ML estimates for possibly hypothetical materials (not simulated directly)

Within ML-r2SCAN with HSE06's shift, amorphous Si0.94La0.06O0.52N0.966 (remark: a learned potential made the glass; this method failed a lab check) is found to have an estimated Tauc gap of 4.8 eV. amorphous Zr71Hf21Ge8 oxide was studied in ML-r2SCAN with HSE06's shift (remark: a learned potential made the glass; this method failed a lab check), where its estimated Tauc gap equals 5.1 eV. amorphous 77Ga2O3·23SiO2 was studied in ML-r2SCAN with HSE06's shift (remark: a learned potential made the glass; this method failed a lab check), where its estimated Tauc gap equals 3.6 eV. amorphous Te68Zr32 oxide was studied in ML-r2SCAN with HSE06's shift (remark: a learned potential made the glass; this method failed a lab check), where its estimated Tauc gap equals 3.7 eV. amorphous Fe91Ti9 oxide was studied in ML-r2SCAN with HSE06's shift (remark: a learned potential made the glass; this method failed a lab check), where its estimated Tauc gap equals 3.8 eV. amorphous Ge18Sb36P46 was studied in ML-r2SCAN with HSE06's shift (remark: a learned potential made the glass; this method failed a lab check), where its estimated Tauc gap equals 0.4 eV. amorphous Ge13Sb16Te71 was studied in ML-r2SCAN with HSE06's shift (remark: a learned potential made the glass; this method failed a lab check), where its estimated Tauc gap equals 0.5 eV. amorphous Sb16Se71S13 was studied in ML-r2SCAN with HSE06's shift (remark: a learned potential made the glass; this method failed a lab check), where its estimated Tauc gap equals 1.3 eV. Within ML-r2SCAN with HSE06's shift, amorphous 42.9Ga2O3·57.1CaO (remark: a learned potential made the glass; this method failed a lab check) is found to have an estimated Tauc gap of 3.9 eV. Within ML-r2SCAN with HSE06's shift, amorphous 48.2GeO2·16.3Ga2O3·31.3WO3·4.2In2O3 (remark: a learned potential made the glass; this method failed a lab check) is found to have an estimated Tauc gap of 4.4 eV. Within ML-r2SCAN with HSE06's shift, amorphous Ge54Sb28P18 (remark: a learned potential made the glass; this method failed a lab check) is found to have an estimated Tauc gap of 0.3 eV. Within ML-r2SCAN with HSE06's shift, amorphous Al0.89Ge0.11O0.622N0.622 (remark: a learned potential made the glass; this method failed a lab check) is found to have an estimated Tauc gap of 4.0 eV. amorphous 57SiO2·39.4SrO·3.6B2O3 was studied in ML-r2SCAN with HSE06's shift (remark: a learned potential made the glass; this method failed a lab check), where its estimated Tauc gap equals 6.2 eV. amorphous As28S72 was studied in ML-r2SCAN with HSE06's shift (remark: a learned potential made the glass; this method failed a lab check), where its estimated Tauc gap equals 2.2 eV. Within ML-r2SCAN with HSE06's shift, amorphous Ba65Al35 oxide (remark: a learned potential made the glass; this method failed a lab check) is found to have an estimated Tauc gap of 4.4 eV. amorphous 65SnO2·25GeO2·7HfO2·3WO3 was studied in ML-r2SCAN with HSE06's shift (remark: a learned potential made the glass; this method failed a lab check), where its estimated Tauc gap equals 2.9 eV. amorphous La14Lu13S73 was studied in ML-r2SCAN with HSE06's shift (remark: a learned potential made the glass; this method failed a lab check), where its estimated Tauc gap equals 2.5 eV. amorphous 90TeO2·10ZnO was studied in ML-r2SCAN with HSE06's shift (remark: a learned potential made the glass; this method failed a lab check), where its estimated Tauc gap equals 3.6 eV. Within ML-r2SCAN with HSE06's shift, amorphous 90.1SiO2·8.8La2O3·1.1Al2O3 (remark: a learned potential made the glass; this method failed a lab check) is found to have an estimated Tauc gap of 6.6 eV. amorphous 90.1ZrO2·9.9Al2O3 was studied in ML-r2SCAN with HSE06's shift (remark: a learned potential made the glass; this method failed a lab check), where its estimated Tauc gap equals 5.2 eV. Within ML-r2SCAN with HSE06's shift, amorphous Ga15Ge56As21Se8 (remark: a learned potential made the glass; this method failed a lab check) is found to have an estimated Tauc gap of 0.6 eV. Within ML-r2SCAN with HSE06's shift, amorphous 70.5SiO2·25.9ZrO2·3.6B2O3 (remark: a learned potential made the glass; this method failed a lab check) is found to have an estimated Tauc gap of 5.9 eV. amorphous 33.6Bi2O3·57.1SiO2·9.3La2O3 was studied in ML-r2SCAN with HSE06's shift (remark: a learned potential made the glass; this method failed a lab check), where its estimated Tauc gap equals 3.9 eV. amorphous Ti71Sc29 oxide was studied in ML-r2SCAN with HSE06's shift (remark: a learned potential made the glass; this method failed a lab check), where its estimated Tauc gap equals 4.1 eV. amorphous 41.6Al2O3·33.6CaO·20.4MgO·4.4B2O3 was studied in ML-r2SCAN with HSE06's shift (remark: a learned potential made the glass; this method failed a lab check), where its estimated Tauc gap equals 5.4 eV. amorphous Ga4Ge17As30S49 was studied in ML-r2SCAN with HSE06's shift (remark: a learned potential made the glass; this method failed a lab check), where its estimated Tauc gap equals 1.7 eV. Within ML-r2SCAN with HSE06's shift, amorphous Zr70Si30 oxynitride with 48% N (remark: a learned potential made the glass; this method failed a lab check) is found to have an estimated Tauc gap of 3.3 eV. Within ML-r2SCAN with HSE06's shift, amorphous 62SiO2·38WO3 (remark: a learned potential made the glass; this method failed a lab check) is found to have an estimated Tauc gap of 4.4 eV. Within ML-r2SCAN with HSE06's shift, amorphous 60.3PbO·27.9SiO2·8.9Al2O3·2.8La2O3 (remark: a learned potential made the glass; this method failed a lab check) is found to have an estimated Tauc gap of 3.5 eV. amorphous 63.9Na2O·36.1SrO was studied in ML-r2SCAN with HSE06's shift (remark: a learned potential made the glass; this method failed a lab check), where its estimated Tauc gap equals 3.0 eV. amorphous Nb24Sn13As44Sb19 was studied in ML-r2SCAN with HSE06's shift (remark: a learned potential made the glass; this method failed a lab check), where its estimated Tauc gap equals 1.1 eV. Within ML-r2SCAN with HSE06's shift, amorphous 83.2SnO2·8.1In2O3·8.6WO3 (remark: a learned potential made the glass; this method failed a lab check) is found to have an estimated Tauc gap of 2.7 eV.